Predictions of a model fitted to DFT for real and hypothetical materials.

Ca7MnN6 (Pbcn) by ML-DFT (r2SCAN) => me* 5.3 m_0
FrOCN (Ima2, no. 46) by ML-HSE06 with spin-orbit coupling where it matters, over all directions => me* 0.45 m_0
Cs₆Sc₆S₂O₁₉ (P-1, no. 2) by ML-DFT (r2SCAN) => me* 2.36 m_0
Fr₂PuI₂Br₄ (I4/mmm, no. 139) by ML-r2SCAN+rVV10 => me* 14.2 m_0
La₂Zr₂O₅S₂ (I4/mmm, no. 139) by ML-DFT (r2SCAN) => me* 0.71 m_0
K₃Li₃At₂O₂ (Cmmm, no. 65) by ML-r2SCAN+rVV10 => me* 0.34 m_0
LaMg7F17 (P-1) by ML-r2SCAN+U => me* 41 m_0
Li₂CeBiTe₄ (P2/m, no. 10) by ML-r2SCAN+rVV10 => me* 0.52 m_0
C₁₆H₁₃Cl₂BO (P2₁/m, no. 11) by ML-r2SCAN+rVV10 => me* 4.5 m_0
Cs₃La₃TeS₈ (R-3m, no. 166) by ML-r2SCAN+rVV10 => me* 0.63 m_0
CdBe₄Se₅ (Cmc2₁, no. 36) by ML-r2SCAN, without spin-orbit coupling, over all directions => me* 0.40 m_0
V₃Bi₄PO₁₆ (R-3m, no. 166) by ML-DFT (r2SCAN) => me* 2.02 m_0
TiO(SeO3) (C2/c) by ML-DFT (r2SCAN) => me* 2.27 m_0
Cu₆TiWS₈ (F-43m, no. 216) by ML-r2SCAN+rVV10 => me* 2.16 m_0
Ge₃Te₂Se (Cc, no. 9) by ML-HSE06 with spin-orbit coupling where it matters, over all directions => me* 0.222 m_0
SrNi3Pd2F12 (I41/a) by ML-r2SCAN+U => me* 12.9 m_0